formula	space group	theory	elastic constant C12 [GPa]
IrLa4Si3	Pmm2, #25	ML-DFT-r2SCAN	57
Cu3FeY10	P6_3/mmc, #194	ML-DFT-r2SCAN	37
CoF4Mg	Cmmm, #65	ML-r²SCAN+U	21
CrPt4Cu3	I4/mmm	ML-DFT-r2SCAN	175
ICl	Cmcm	ML-r²SCAN+rVV10	6
ZrFe5Ge	P4/nmm	ML-DFT-r2SCAN	109
SrSn2P2	I4/mmm	ML-DFT-r2SCAN	42
Ba2CrRe3	R-3m, #166	ML-DFT-r2SCAN	60
H2HfO6P2	P-3, #147	ML-r²SCAN+rVV10	32
Au3Ba18CoRh2	Amm2, #38	ML-DFT-r2SCAN	7
Al2Mn2NbPt6	C2/m, #12	ML-DFT-r2SCAN	152
Ir2O12Se3	R-3, #148	ML-DFT-r2SCAN	34
Zn5InMn	I4/m	ML-DFT-r2SCAN	50
Rh3TaTi2	P-3m1, #164	ML-DFT-r2SCAN	179
H6N2O3P6	P-1, #2	ML-r²SCAN+rVV10	10
B15Ca6Cr2Fe3	Cmcm, #63	ML-DFT-r2SCAN	43